Predictions of a model fitted to DFT for known or invented materials:

Q: What does ML-r2SCAN+rVV10 give for Nb (110) bonded to La-ended La2SiO5 (010) (X1 oxyorthosilicate structure) (remark: this method failed a lab check)?
A: The work of separation is 1.40 J/m².

Task: estimate the ML-r2SCAN+rVV10 result for Ca (111) bonded to TiSi2 (111) (C54 structure) (remark: this method failed a lab check).
Answer: work of separation 1.99 J/m²